Q: What does ML-r²SCAN give for Ce2Fe17N3 (R-3m)?
A: The plasma frequency is 1.81 eV.

Q: What does ML-r²SCAN give for crystalline W3Zr on amorphous ZrO2 with 4.5 O/nm² between them (remark: a learned potential made the glass; this method failed a lab check)?
A: The EWF is 3.88 eV.

Task: estimate the ML-r2SCAN with HSE06 band edges result for PdBi2 deposited on 6H-SiC(0001) (remark: this method failed a lab check).
Answer: Schottky barrier to the conduction band 1.23 eV

Q: What does ML-r²SCAN give for the (21-34) Mg3SeO6 surface (R-3)?
A: The surface energy γ is 1.39 J/m^2.

Task: estimate the ML-r²SCAN result for ordered Ta0.5Nb1.5Ru (Cm).
Answer: compression modulus 233 GPa

Q: What does ML-r²SCAN give for the (110) ordered Hg0.2Mg0.8O surface (I4/m)?
A: The surface energy γ is 0.82 J/m^2.

Q: What does ML-r2SCAN with hybrid band edges give for amorphous N0.9Tm0.1O1.5/monolayer MoS2 (remark: a learned potential made the glass; this method failed a lab check; 4f levels left out)?
A: The conduction band offset (N0.9Tm0.1O1.5 relative to MoS2) is 1.76 eV.

Task: estimate the ML-HSE06+SOC result for ZnSe0.6875Te0.3125/In0.4375Al0.125Ga0.4375P on GaAs(110) (remark: this method failed a lab check).
Answer: conduction band discontinuity ΔEc (positive if higher in In0.4375Al0.125Ga0.4375P) 0.07 eV